None of the values below was calculated or measured; each is a machine-learned estimate of what the named method would yield. Some random noise has been added.

The estimated HSE06 functional places the binding energy (positive if they attract) (between neutral defects) for S on Si's site next to interstitial B in diamond cubic Si (Fd-3m) at 2.9 eV.
If you need the segregation energy (dopant energy at the best interface site minus that inside the semiconductor) for the Hf interstitial where ZrCu5 meets Si(111) (remark: an idealized interface), estimated r2SCAN gives -1.97 eV.
Next is Ge containing the N interstitial attached to a dopant-vacancy complex of composition N2V (remark: all defects neutral), where estimated HSE06 puts the binding energy of the added interstitial at 2.4 eV.
Note that the estimated HSE06 binding energy (energy released on pairing) for neutral defects for a Br-for-As substitution paired with a F-for-As substitution in zinc blende gallium(III) arsenide is 1.0 eV.
For the Cu-Ag pair (Cu_Ge–Ag_i) in diamond-cubic germanium (Fd-3m, #227), estimated HSE06 gives the complex binding energy (neutral defects, energy released on pairing) as 1.0 eV.
Density functional theory with estimated HSE06 puts the trapping energy (energy released when the neutral cluster binds one more neutral interstitial) for an interstitial Na atom attached to the vacancy-centred SnV cluster in α-germanium at about 1.1 eV.
Density functional theory with estimated HSE06 puts the incremental binding energy (separate cluster and interstitial minus the combined complex, all neutral) for the Cr_i defect held at a single Ge3V defect in Si at about 2.89 eV.
